ML-r2SCAN predicts that Cu2CaAs (R-3m, No. 166) has an estimated band gap of 0.0 eV.

ML-r2SCAN+rVV10 predicts that Cu3Bi2Ta3O6 (R-3m, No. 166) has an estimated band gap of 0.0 eV.

ML-r2SCAN+U gives TlCa14AgO16 (Imm2, No. 44) an estimated band gap of 1.2 eV.

ML-r2SCAN gives SnGaPd3 (P21/m, No. 11) an estimated band gap of 0.0 eV.

ML-r2SCAN+D4 predicts that SnF (R-3m, No. 166) has an estimated band gap of 0.0 eV.

ML-r2SCAN gives GaCu2Ni5 (I4/mmm, No. 139) an estimated band gap of 0.0 eV.

ML-r2SCAN gives CaPo (P63/mmc) an estimated band gap of 1.9 eV.

ML-r2SCAN predicts that MgAl3Zn6Cu2Rh2 (P4/mmm) has an estimated band gap of 0.0 eV.

ML-r2SCAN gives TiLaAs2 (R-3m, No. 166) an estimated band gap of 0.0 eV.

ML-r2SCAN predicts that MgZrNi4 (F-43m) has an estimated band gap of 0.0 eV.

ML-r2SCAN+rVV10 predicts that Au5Sb4 (I4/m) has an estimated band gap of 0.0 eV.

ML-TASK gives Cu2HgSnTe4 (I-42m) an estimated band gap of 0.1 eV.